Surrogate-model predictions

* Mo2GaC(0001) (P63/mmc)/MgO2H2(0001) (P-3m1): ML-estimated r²SCAN+rVV10 (remark: this method failed a lab check: work of separation) work of separation 0.77 J/m²
* scandium arsenide (100) (Fm-3m)/calcium hydride chloride (001) (P4/nmm): ML-estimated r²SCAN+rVV10 (remark: this method failed a lab check: work of separation) work of separation 0.73 J/m²
* lanthanum oxide (01-11) (P-3m1)/bismuth selenide (0001) (R-3m): ML-estimated r²SCAN+rVV10 work of separation 0.45 J/m²
* tungsten diselenide (0001) (P63/mmc)/zinc tungstate (110) (P2/c): ML-estimated r²SCAN+rVV10 work of separation 0.34 J/m²
* magnesium silicon arsenide (110) (I-42d)/CaZn2As2(10-11) (P-3m1): ML-estimated r²SCAN+rVV10 work of separation 0.47 J/m²
* dihafnium silicide (101) (I4/mcm)/titanium diantimonide (101) (I4/mcm): ML-estimated r²SCAN+rVV10 work of separation 2.87 J/m²
* tantalum diantimonide (10-1) (C2/m)/LuIr2(111) (Fd-3m): ML-estimated r²SCAN+rVV10 work of separation 2.33 J/m²
* scandium arsenide (100) (Fm-3m)/molybdenum diselenide (0001) (P63/mmc): ML-estimated r²SCAN+rVV10 (remark: this method failed a lab check: work of separation) work of separation 0.36 J/m²
* C2/m Nb6C5(11-1) on Fm-3m Pt(110): ML-estimated r²SCAN+rVV10 work of separation 4.83 J/m²
* zinc aluminum selenide (100) (I-4)/NaHoS2(10-14) (R-3m): ML-estimated r²SCAN+rVV10 work of separation 0.22 J/m²
* PdGa(100) (P213)/barium hexafluorostannate (11-20) (R-3): ML-estimated r²SCAN+rVV10 (remark: this method failed a lab check: work of separation) work of separation 0.39 J/m²
* NbRh3(110) (Pm-3m)/hafnium carbide (100) (Fm-3m): ML-estimated r²SCAN+rVV10 work of separation 3.22 J/m²